Estimates, from a fitted model

For each compound: ML-estimated modulus of compression [gigapascals]; ML-estimated volume per atom [Å³]; ML-estimated point of fusion [K]
cubic Sb0.33Ge0.67 [Fd-3m]: 55 24.8 713
Sr2Dy2Ga2SO11: 110 13.29 1795
TbAlTeO6: 160 11.95 1919
Ti0.7552Si0.2517Se2: 38 22.4 1287
cerium ruthenium phosphide CeRu2P2: 120 16.44 1881
Y3NO3: 140 14.38 2325
Fe(ClO3)3: 23 14.56 443
Ti4Fe5Re2Ir3Os2: 270 13.66 1924